Estimates for ideal, clean interfaces

Crystal	Functional	Remark	Result
P63/mmc La(0001) on Fm-3m NaH(100)	ML-r²SCAN+rVV10	this method failed a lab check: work of separation	work per unit area to separate the interface into two free surfaces 0.7 J m⁻²
MgSe$_{2}$(100) covered by MnPt(001)	ML-r²SCAN+rVV10	this method failed a lab check: work of separation	work per unit area to separate the interface into two free surfaces 2.1 J m⁻²
RbSmS$_{2}$(0001) covered by RuAl(100)	ML-r²SCAN+rVV10	this method failed a lab check: work of separation	work per unit area to separate the interface into two free surfaces 0.6 J m⁻²
interface between CoAl(110) and rock salt-type ZrC(001)	ML-r²SCAN+rVV10	this method has passed no lab check, and failed one on pairs that react	reversible work per unit area to separate the interface into two free surfaces 2.6 J m⁻²